Output of a DFT surrogate for known or invented materials.

K2Bi2Ge3O10 (I4/mmm) | ML-r2SCAN meta-GGA | electron band mass 0.7 m₀
GaSrO2 (R-3m) | ML-r2SCAN meta-GGA | shear modulus G 38 GPa
a-Zn0.56Si0.38In0.06O1.41 | ML-r2SCAN meta-GGA (remark: a learned potential made the glass) | static relative permittivity 9
Tl2AcPu3O12 (C2/m), at 300 K | ML-r²SCAN+U | lattice contribution to thermal conductivity in the isotopically pure limit 1.5 W/m-K
KNbO3/NaTa0.5Sb0.5O3 interface on a (001) SrTiO3 substrate | an ML model of a dielectric-dependent hybrid+SOC (remark: this method failed a lab check) | VBO (KNbO3 − NaTa0.5Sb0.5O3) 0.6 eV
Sr2YTaO6 (P21/c), O vacancy | ML-r²SCAN with HSE06 band edges (remark: further charges may be stable) | (+1/0) donor level above the valence band 4.5 eV
In0.625Ga0.375As/In0.75Al0.25P on GaAs(001) | ML-HSE06+SOC (remark: this method failed a lab check) | VBO (In0.625Ga0.375As − In0.75Al0.25P) 0.7 eV
AgGa2AsTe2(001) surface (I-4m2) | ML-r2SCAN meta-GGA | valence band maximum below the vacuum level 4.6 eV
Ag2CdGeTe4 (P63/m), gallium dopant on a germanium site | ML-HSE06 hybrid DFT (remark: further charges may be stable) | (0/-1) acceptor level above the valence band 0.0 eV
AgMgInSe3 (Cm), at 300 K | ML-r²SCAN+rVV10 | lattice contribution to thermal conductivity in the isotopically pure limit 1.1 W/m-K
Ho2Zr5B4(001) surface (C2/m) | ML-RPBE | hydrogen adsorption energy calculated with the RPBE functional -1.1 eV
film of RhSi on c-BN(001) | ML-r²SCAN with HSE06 band edges (remark: this method failed a lab check) | n-type Schottky barrier height 3.2 eV